Within ML-r²SCAN, monoclinic Zr-Ga-In compound Zr$_8$GaIn$_2$ (C2/m) is found to have a L* of 79.
cubic Ca-Pd compound Ca$_4$Pd (Pm-3m) was studied in ML-r²SCAN, where its L* equals 89.
Within ML-r²SCAN, tetragonal Y-Pd-Ga-Ir compound Y$_2$Pd$_3$Ga$_4$Ir (P-4m2) is found to have a L* of 79.
trigonal Pt-Mg compound PtMg$_2$ (P3m1) was studied in ML-r²SCAN, where its L* equals 84.
Within ML-r²SCAN, monoclinic Ni-Rh-Cu compound Ni$_3$RhCu (P2$_1$/m) is found to have a L* of 86.
Within ML-r²SCAN, hexagonal YPd$_6$Si$_4$ (yttrium palladium silicide) (P-6m2) is found to have a L* of 74.
monoclinic Dy4 N4 Ni2 Sb1 (C2/m) was studied in ML-r²SCAN, where its L* equals 64.
Ti4Cu4Ag (P-1) was studied in ML-r²SCAN, where its L* equals 79.
Within ML-r²SCAN, tetragonal Zr-Ru-Ni compound ZrRuNi$_2$ (I-4m2) is found to have a L* of 81.
Within ML-r²SCAN, CaHgFe2N2 (P-4m2) is found to have a L* of 72.
Within ML-r²SCAN, Re3Ru2OsB9 (P63mc) is found to have a L* of 74.
hexagonal La-Ir-Ni compound LaIrNi$_2$ (P6mm) was studied in ML-r²SCAN, where its L* equals 81.
Within ML-r²SCAN, ZrNb2Co4H7 (Immm) is found to have a L* of 78.
AuInSb (Pnma) was studied in ML-r²SCAN, where its L* equals 87.
Within ML-r²SCAN, tetragonal Ba-Mg-Pd-In compound BaMg$_2$PdIn (I4mm) is found to have a L* of 84.
Within ML-r²SCAN, orthorhombic La$_2$Ga$_3$As (lanthanum gallium arsenide) (Fmmm) is found to have a L* of 73.
Within ML-r²SCAN, tetragonal Ti-Nb-Mn compound Ti$_4$NbMn$_5$ (P4/mmm) is found to have a L* of 76.
Within ML-r²SCAN, orthorhombic Er-Mg-Zn compound ErMgZn$_2$ (Immm) is found to have a L* of 80.
hexagonal Sc-Ni-Rh-Sn compound Sc$_3$Ni$_2$RhSn$_3$ (P-62m) was studied in ML-r²SCAN, where its L* equals 77.
Within ML-r²SCAN, tetragonal Ag-Ir compound Ag$_3$Ir (I4/mmm) is found to have a L* of 85.
trigonal LaScPd$_2$Si$_2$ (lanthanum scandium palladium silicide) (P-3m1) was studied in ML-r²SCAN, where its L* equals 72.
monoclinic Ag-Au-Ir compound Ag$_5$Au$_2$Ir$_4$ (C2/m) was studied in ML-r2SCAN+rVV10, where its L* equals 85.
hexagonal Au1 B2 Nb4 S1 (P-6m2) was studied in ML-r²SCAN, where its L* equals 75.
La3Mg2Ni4 (C2/m) was studied in ML-r²SCAN, where its L* equals 80.
Pd6Co2In (Cmmm) was studied in ML-r²SCAN, where its L* equals 83.
Within ML-r²SCAN, tetragonal Y$_7$Sn$_3$C$_2$ (yttrium tin carbide) (I4/mmm) is found to have a L* of 73.
Within ML-r²SCAN, monoclinic Ni-Ru-Be compound NiRuBe$_4$ (P2$_1$/c) is found to have a L* of 78.
Within ML-r²SCAN, SrCaY2In4 (R-3m) is found to have a L* of 83.
Within ML-r2SCAN+rVV10, orthorhombic SrDy$_3$Si$_4$ (strontium dysprosium silicide) (Pmmn) is found to have a L* of 71.
Within ML-r²SCAN, tetragonal BaAg$_2$GaS$_4$ (barium silver gallium sulfide) (I4/mmm) is found to have a L* of 45.
rhombohedral Y$_{13}$Hf$_6$Ti$_2$N$_{20}$ (yttrium hafnium titanium nitride) (R-3m) was studied in ML-r²SCAN, where its L* equals 64.
tetragonal Sr$_2$Pd$_3$Ga$_4$S (strontium palladium gallium sulfide) (P-4m2) was studied in ML-r²SCAN, where its L* equals 83.